Machine-learning estimates, not calculations

ML-predicted HSE06 predicts that the nearest-neighbour pair of Ag substituting for W and a single C interstitial in 2H-WS2 has a binding energy for Ag_W(-1) + C_i(+2) → Ag_W–C_i(+1) of 2.07 eV.

estimated HSE06 predicts that S on the O site beside Na at a Si site in α-quartz SiO2 (P3221) has a E_B (neutral) of 4.66 eV.

estimated HSE06 gives a nearest-neighbor pair of iodine substituting for oxygen and barium on the hafnium site in monoclinic HfO2 a reaction energy gain for Ba_Hf(+1) + I_O(+4) → Ba_Hf–I_O(+5) of 2.46 eV.

ML-HSE06 gives a nearest-neighbor pair of a Cu atom at an interstitial site and a vacancy on the Al site in corundum (Al2O3) a neutral binding energy of 11.5 eV.